Estimates for ideal, clean interfaces

Formula & Functional & Remark & Result \\
\hline
KSmS2(10-14) (R-3m) with an AlO2H(100) (Pnma) overlayer & ML-predicted r²SCAN+rVV10 & - & separation work 0.52 J m-2 \\
fluorite-type CdF2(111)–Rh(001) interface & ML-predicted r²SCAN+rVV10 & this method failed a lab check: a work of adhesion's change between two substrates & ideal work of separation (W_sep) 0.96 J m-2 \\
P63/mmc ScAl3C3(0001) on Pnnm OsSb2(010) & ML-predicted r²SCAN+rVV10 & - & separation work 2.76 J m-2 \\
Nb2O5(100) (C2/c) with a SnO2(101) (P42/mnm) overlayer & ML-predicted r²SCAN+rVV10 & - & separation work 3.04 J m-2 \\
Ag2GeS3(110) (Cmc21) with a MoTe2(001) (P21/m) overlayer & ML-predicted r²SCAN+rVV10 & this method failed a lab check: work of separation & separation work 0.28 J m-2 \\
ilmenite-type MgTiO3(10−14)–Cu(111) interface & ML-predicted r²SCAN+rVV10 & this method failed a lab check: a work of adhesion's change between two substrates & ideal work of separation (W_sep) 0.88 J m-2 \\
Fm-3m Pd(110) on Fm-3m Ag(100) & ML-predicted r²SCAN+rVV10 & - & separation work 2.7 J m-2 \\
Pmmn TaNi3(100) on P63/mmc Mo2GaC(0001) & ML-predicted r²SCAN+rVV10 & - & separation work 5.35 J m-2 \\
Bi2TeO5(100) (Aem2) with a KI(110) (Fm-3m) overlayer & ML-predicted r²SCAN+rVV10 & - & separation work 0.26 J m-2 \\
AlGa3N4(010) (Cm) [wurtzite (11-20)] with a VIr3(100) (Pm-3m) overlayer & ML-predicted r²SCAN+rVV10 & this method failed a lab check: work of separation & separation work 4.19 J m-2 \\
Fd-3m ZrMo2(100) on P-62m Pt2Ge(10-10) & ML-predicted r²SCAN+rVV10 & - & separation work 4.86 J m-2 \\
Nb3Si2(100) (P4/mbm) with an YSi2(11-20) (P6/mmm) overlayer & ML-predicted r²SCAN+rVV10 & - & separation work 2.61 J m-2 \\